# A fitted model's guesses for materials that may not exist (not calculations)

In0.0625Al0.5Ga0.4375Sb–Ga0.125In0.875As heterointerface on a (001) InP substrate
functional: ML-HSE06 + SOC
remark: this method failed a lab check
hole barrier from the first layer into the second: 0.59 eV

Ga0.25Al0.75As–Al0.125Ga0.875As0.625P0.375 heterointerface on a (001) GaAs substrate
functional: ML-HSE06 + SOC
remark: this method failed a lab check
hole barrier from the first layer into the second: -0.25 eV

indium phosphide–In0.125Al0.875As0.6875Sb0.3125 heterointerface on a (110) Ge substrate
functional: ML-HSE06 + SOC
remark: this method failed a lab check
hole barrier from the first layer into the second: -0.42 eV

zinc telluride–Mg0.625Zn0.375Te heterointerface on a (001) Zn0.8125Mg0.1875Te substrate
functional: ML-HSE06 + SOC
remark: this method failed a lab check
hole barrier from the first layer into the second: 0.45 eV

cadmium telluride–Cd0.6875Hg0.3125Se heterointerface on a (001) AlP substrate
functional: ML-HSE06 + SOC
remark: this method failed a lab check
hole barrier from the first layer into the second: 0.87 eV

Ga0.3125Al0.6875P–Sn0.09375Si0.90625 heterointerface on a (001) Si0.5Ge0.5 substrate
functional: ML-HSE06 + SOC
remark: this method failed a lab check
hole barrier from the first layer into the second: -0.74 eV

indium arsenide–Ga0.3125In0.6875As heterointerface on a (001) InP substrate
functional: ML-HSE06 + SOC
remark: this method failed a lab check
hole barrier from the first layer into the second: 0.10 eV

aluminum nitride–In0.125Al0.4375Ga0.4375N heterointerface on a (10−10) Al0.625Ga0.375N substrate
functional: ML-HSE06 + SOC
remark: this method failed a lab check
hole barrier from the first layer into the second: -0.71 eV